Machine-learning estimates, not calculations

Ni2Ge (100) [Pnma] on Cd (10-11) [P63/mmc] | surrogate r²SCAN+rVV10 | work of separation 2.1 J/m²
BaAg2 (121) [Imma] on Er (0001) [P63/mmc] | surrogate r²SCAN+rVV10 | work of separation 1.8 J/m²
Pm-3m ScRh3(100) on Pm-3m Po(100) | surrogate r²SCAN+rVV10 | work of separation 2.3 J/m²
R-3c Ni3C(10-14) on R3m BaTiO3(11-20) | surrogate r²SCAN+rVV10 (remark: this method failed a lab check: work of separation) | work of separation 1.5 J/m²
PtSb (10-11) [P63/mmc] on HfB2 (10-11) [P6/mmm] | surrogate r²SCAN+rVV10 | work of separation 2.9 J/m²
SnF4 (001) [I4/mmm] on LiCl (100) [Fm-3m] | surrogate r²SCAN+rVV10 | work of separation 0.1 J/m²
Al (001) bonded to LaGaO3 (100) | surrogate r²SCAN+rVV10 (remark: this method failed a lab check: a work of adhesion's change between two substrates) | work of separation 1.6 J/m²
CrB (021) [Cmcm] on HfS2 (0001) [P-3m1] | surrogate r²SCAN+rVV10 (remark: this method failed a lab check: work of separation) | work of separation 2 J/m²
P21/c La2SiO5(10-1) on Fm-3m Rb2TeCl6(110) | surrogate r²SCAN+rVV10 | work of separation 0.3 J/m²
Pt3Ge (101) [I4/mcm] on Cs2P3 (001) [Fmmm] | surrogate r²SCAN+rVV10 (remark: this method failed a lab check: work of separation) | work of separation 0.5 J/m²
CaCl2 (100) [Pnnm] on NdSe2 (10-2) [P21/c] | surrogate r²SCAN+rVV10 | work of separation 0.7 J/m²
In (101) [I4/mmm] on CaPtF6 (11-20) [R-3] | surrogate r²SCAN+rVV10 (remark: this method failed a lab check: work of separation) | work of separation 1.1 J/m²